Machine-learning estimates, not calculations

Compound, Theory, Remark, Work of separation W_sep [J m-2]
P63/mmc TiSe(10-10) on P63/mmc Ti2AlN(0001), surrogate r²SCAN+rVV10, -, 2.9
Pm-3n Mo3Ga(110) on P-3m1 MgBr2(0001), surrogate r²SCAN+rVV10, this method failed a lab check: work of separation, 0.51
Pm-3n Nb3Ge(100) on Fd-3m ZrMo2(100), surrogate r²SCAN+rVV10, -, 5.57
MoN-terminated δ-MoN-structured MoN(11−20)–Ce(001) interface, surrogate r²SCAN+rVV10, "this method has passed no lab check, and failed one on pairs that react", 3.59
orthorhombic perovskite-structured CaTiO3(001)–K(110) interface, surrogate r²SCAN+rVV10, this method failed a lab check: a work of adhesion's change between two substrates, 0.65
Pnma SrRuO3(010) on Fm-3m Au(110), surrogate r²SCAN+rVV10, -, 1.5
Fm-3m YP(100) covered by P4/mmm BaNb4O6(100), surrogate r²SCAN+rVV10, -, 2.04
Pbam PbZrO3(100) covered by Pm-3m ScPt3(100), surrogate r²SCAN+rVV10, this method failed a lab check: work of separation, 1.33
P-6m2 MoP(10-10) on P6/mmm NdGa2(0001), surrogate r²SCAN+rVV10, -, 2.99
I4/mmm Ba2ZrO4(001) covered by I4/mcm Co2B(110), surrogate r²SCAN+rVV10, this method failed a lab check: work of separation, 0.97
F-43m GaP(111)A covered by Fm-3m Rh(110), surrogate r²SCAN+rVV10, this method failed a lab check: work of separation, 3.75
I-42d AgInTe2(001) covered by Fm-3m SrS(100), surrogate r²SCAN+rVV10, -, 0.31
P4/nmm ZrSiSe(001) covered by P-31m Ta2N(10-10), surrogate r²SCAN+rVV10, -, 2.36
P-6m2 MoP(0001) covered by Cmcm ZrSi2(010), surrogate r²SCAN+rVV10, -, 5.29
Cmcm YSi(111) covered by Fd-3m PrPt2(111), surrogate r²SCAN+rVV10, -, 2.6
P4_2/mnm IrO2(100) covered by Cmcm NbB(010), surrogate r²SCAN+rVV10, -, 5.46
Ibam SiS2(010) covered by P6_3/mmc Tl(0001), surrogate r²SCAN+rVV10, this method failed a lab check: work of separation, 0.26
P-3m1 HfS2(0001) covered by Pm-3m TiRu(100), surrogate r²SCAN+rVV10, this method failed a lab check: work of separation, 2.19
P-62m Pt2Ge(10-10) covered by P6_3/mmc VP(10-10), surrogate r²SCAN+rVV10, -, 2.66
Im-3m Ta(110) covered by Pm-3m NbIr3(100), surrogate r²SCAN+rVV10, -, 6.72
C2/c Bi2Ti4O11(20-1) covered by P-3m1 PtSe2(0001), surrogate r²SCAN+rVV10, this method failed a lab check: work of separation, 0.28
Cmcm YGe3(010) covered by Pm-3m ThRh3(110), surrogate r²SCAN+rVV10, -, 4.45
P2_1/c Pd7Se2(10-1) covered by Pm-3m YbHg(110), surrogate r²SCAN+rVV10, -, 2.87
I4/mmm In(101) on R-3c InF3(01-12), surrogate r²SCAN+rVV10, this method failed a lab check: work of separation, 0.82
Pna2_1 CdP2(010) covered by Pcca BiGaO3(100), surrogate r²SCAN+rVV10, -, 0.67
P-3m1 CaMg2N2(0001) on P213 FeSi(110), surrogate r²SCAN+rVV10, -, 1.96
N-terminated ε-Fe2N-structured Ta2N(0001)–V(110) interface, surrogate r²SCAN+rVV10, "this method has passed no lab check, and failed one on pairs that react", 5.54
orthorhombic perovskite-structured SrHfO3(001)–Sr(001) interface, surrogate r²SCAN+rVV10, this method failed a lab check: a work of adhesion's change between two substrates, 0.98
P6_3/mmc Ru(10-10) covered by I4/mcm Cr5B3(101), surrogate r²SCAN+rVV10, -, 5.72
Amm2 BaTiO3(010) on F-43m InP(100), surrogate r²SCAN+rVV10, -, 0.81
Pm-3m NbRh3(100) covered by R-3m PdCoO2(01-15), surrogate r²SCAN+rVV10, -, 3.86
Fm-3m TiC(100) on P4/nmm PaAs2(001), surrogate r²SCAN+rVV10, -, 1.13